Machine-learning estimates, not calculations

Pt (Fm-3m), Ta hopping via vacancies, fcc, on Pt's site, paired with a vacancy of Pt by ML-predicted r2SCAN -> migration barrier 1.35 eV